Calculated results with some random noise added

[approximate HSE06] monoclinic HfO2, N–N complex (N_O–N_O): transition level ε(+/2-) measured from the VBM = 2.13 eV
[approximate HSE06] monoclinic ZrO2 (space group P21/c), Cl on O's site next to Sr on Zr's site: transition level ε(4+/3+) measured from the VBM = 0.71 eV
[approximate HSE06] 2H-MoS2 (space group P63/mmc), C–Se complex (C_S–Se_S) (remark: C_S–Se_S(-1) has its parts in two layers): transition level ε(0/-) measured from the VBM = 0.8 eV
[approximate HSE06] tetragonal GeO2, oxygen divacancy (V_O–V_O): transition level ε(+/0) measured from the VBM = 3.34 eV
[approximate HSE06] ZnO, F–In complex (F_O–In_Zn): transition level ε(2+/0) measured from the VBM = 2.07 eV
[approximate HSE06] 2H-WS2 (space group P63/mmc), O–vacancy complex (O_S–V_S): transition level ε(0/-) measured from the VBM = 0.81 eV
[approximate HSE06] α-Al2O3, La–Cu complex (La_Al–Cu_i) (remark: La_Al–Cu_i(+2) is lower with its parts further apart): transition level ε(2+/+) measured from the VBM = 2.81 eV
[approximate HSE06] β-Si3N4 (space group P63/m), C–C complex (C_N–C_Si): transition level ε(3+/2+) measured from the VBM = 0.14 eV
[approximate HSE06] BN (space group F-43m), Si on B's site next to a vacancy of N: transition level ε(0/-) measured from the VBM = 3.8 eV
[approximate HSE06] Si, Zn–F complex (Zn_Si–F_i): transition level ε(0/-) measured from the VBM = 0.31 eV
[approximate HSE06] HfZrO4 (space group Pc), Ga on Hf's site next to Y on Zr's site, an ordered alloy (remark: Ga_Hf–Y_Zr(-4) can rearrange into a lower defect; some electrons of Ga_Hf–Y_Zr(-4) may be the host's own; the host may rearrange around Ga_Hf–Y_Zr(-4)): transition level ε(2-/4-) measured from the VBM = 5.8 eV
[approximate HSE06] rutile TiO2 (space group P42/mnm), F on O's site next to a vacancy of O (remark: sensitive to the host's soft mode): transition level ε(+/0) measured from the VBM = 3.36 eV
[approximate HSE06] alpha-quartz SiO2 (space group P3221), Al–Mg complex (Al_Si–Mg_Si) (remark: the host may rearrange around Al_Si–Mg_Si(+2); the host may rearrange around Al_Si–Mg_Si(+1)): transition level ε(2+/+) measured from the VBM = 0.17 eV
[approximate HSE06] zinc-blende Si0.5Ge0.5 (space group F-43m), Si monovacancy (V_Si), atomically ordered alloy: transition level ε(-/2-) measured from the VBM = 1.18 eV
[approximate HSE06] beta-Ga2O3 (space group C2/m), Cl on O's site next to S on O's site (remark: Cl_O–S_O(+5) may not be converged): transition level ε(5+/3+) measured from the VBM = 1.12 eV
[approximate HSE06] cubic Y2O3 (space group Ia-3), O vacancy: transition level ε(2+/+) measured from the VBM = 3.09 eV
[approximate HSE06] 4H-SiC (space group P63mc), Al on Si's site next to Be on Si's site: transition level ε(0/-) measured from the VBM = 0.86 eV
[approximate HSE06] cubic Sc2O3 (space group Ia-3), Si on the Sc site (Si_Sc): transition level ε(+/-) measured from the VBM = 5.01 eV
[approximate HSE06] GaN, B–vacancy complex (B_Ga–V_Ga) (remark: B_Ga–v_Ga can rearrange into a lower defect): transition level ε(-/2-) measured from the VBM = 2.07 eV
[approximate HSE06] sinoite (Si2N2O), nitrogen–silicon divacancy (V_N–V_Si) (remark: v_N–v_Si can rearrange into a lower defect): transition level ε(2+/+) measured from the VBM = 0.07 eV
[approximate HSE06] cubic CaF2, fluorine divacancy (V_F–V_F) (remark: at or just beyond a band edge in HSE06): transition level ε(-/2-) measured from the VBM = 9.53 eV
[approximate HSE06] AlN, Be–Li complex (Be_Al–Li_Al): transition level ε(2-/3-) measured from the VBM = 3.28 eV
[approximate HSE06] bixbyite In2O3, C–F complex (C_O–F_i) (remark: C_O–F_i(+2) can rearrange into a lower defect; at or just beyond a band edge in HSE06): transition level ε(2+/0) measured from the VBM = 2.82 eV
[approximate HSE06] GaAs, S–vacancy complex (S_As–V_Ga): transition level ε(-/2-) measured from the VBM = -0.01 eV